Surrogate-model predictions

Q: What does ML-predicted HSE06 give for diffusion of interstitial vanadium in α-quartz silica (+1 charge state)?
A: The migration barrier is 0.68 eV.